Estimated by a model fitted to DFT

| Compound | Functional | Work per unit area to separate the interface into two free surfaces [J/m²] |
|---|---|---|
| ZrCoBi(100) [F-43m] on Si(100) [Fd-3m] | ML-predicted r2SCAN+rVV10 | 2.45 |